- film of P63/mmc La(0001) on R3c BiAlO3(11-20): ML-r²SCAN+rVV10 with HSE06 band edges (remark: this method failed a lab check) n-type Schottky barrier 0.5 eV
- film of Fdd2 Y3Ge5(011) on C2/c SnNb2O6(001): ML-r²SCAN+rVV10 with HSE06 band edges (remark: this method failed a lab check) n-type Schottky barrier 0.4 eV
- film of Pm-3m YbHg(110) on P21/c As2Se3(010): ML-r²SCAN+rVV10 with HSE06 band edges (remark: this method failed a lab check) n-type Schottky barrier 1.0 eV
- film of P42/mnm TaO2(100) on P63/mmc MoSe2(0001): ML-r²SCAN+rVV10 with HSE06 band edges (remark: this method failed a lab check) n-type Schottky barrier 0.6 eV
- film of P42/mnm MoO2(100) on F-43m BeS(110): ML-r²SCAN+rVV10 with HSE06 band edges (remark: this method failed a lab check) n-type Schottky barrier 2.8 eV
- film of P42/mnm Ti2N(210) on P21/c Ba3As14(010): ML-r²SCAN+rVV10 with HSE06 band edges (remark: this method failed a lab check) n-type Schottky barrier 1.0 eV
- film of Fm-3m Pt(111) on Pnma MoO3(100): ML-r²SCAN+rVV10 with HSE06 band edges (remark: this method failed a lab check) n-type Schottky barrier 0.3 eV
- film of P42/mnm IrO2(110) on Fm-3m CdF2(111): ML-r²SCAN+rVV10 with HSE06 band edges (remark: this method failed a lab check) n-type Schottky barrier 0.8 eV
- film of R32 Ni3S2(10-11) on Fm-3m MgO(100): ML-r²SCAN+rVV10 with HSE06 band edges (remark: this method failed a lab check) n-type Schottky barrier 4.1 eV
- film of P4/mmm FePt(100) on R-3m RbTmS2(10-14): ML-r²SCAN+rVV10 with HSE06 band edges (remark: this method failed a lab check; 4f levels left out) n-type Schottky barrier 0.9 eV
- film of P21/c MoO2(010) on I-42d ZnSnAs2(110): ML-r²SCAN+rVV10 with HSE06 band edges (remark: this method failed a lab check) n-type Schottky barrier 0.3 eV
- film of Fm-3m YP(100) on F-43m TbNiSb(110): ML-r²SCAN+rVV10 with HSE06 band edges (remark: this method failed a lab check; 4f levels left out) n-type Schottky barrier 0.3 eV
- film of P42/mnm RuO2(100) on R-3 CaPdF6(01-12): ML-r²SCAN+rVV10 with HSE06 band edges (remark: this method failed a lab check) n-type Schottky barrier 0.8 eV
- film of I4/m Ti5Te4(110) on Pnnm OsP2(101): ML-r²SCAN+rVV10 with HSE06 band edges (remark: this method failed a lab check) n-type Schottky barrier 0.7 eV
- Cmcm TaB(111) on F-43m BeTe(100), fit 2: ML-r²SCAN+rVV10 with HSE06 band edges (remark: this method failed a lab check) n-type Schottky barrier 1.8 eV
- film of I4/mmm TaNi2(112) on I-42d MgGeP2(100): ML-r²SCAN+rVV10 with HSE06 band edges (remark: this method failed a lab check) n-type Schottky barrier 1.1 eV